Estimates for ideal, clean interfaces

Q: What does ML-predicted r²SCAN+rVV10 give for Rh(001) in contact with TiO2(100) (rutile type) (remark: this method failed a lab check: a work of adhesion's change between two substrates)?
A: The interfacial work of separation is 1.3 J m⁻².

Task: estimate the ML-predicted r²SCAN+rVV10 result for tetragonal Hf2Ge(112) on a cubic LaRh2(111) substrate.
Answer: interfacial work of separation 3.9 J m⁻²